Rough figures, taken from calculations and perturbed at random

Q: What does approximate HSE06 give for P(Te)–V(Cd) in zinc blende cadmium(II) telluride (remark: the host may rearrange around P_Te–v_Cd(-1); P_Te–v_Cd can rearrange into a lower defect)?
A: The binding energy (positive means attraction) for P(Te) (q = -1) + V(Cd) (q = 0) → (P(Te)-V(Cd)) (q = -1) is 0 eV.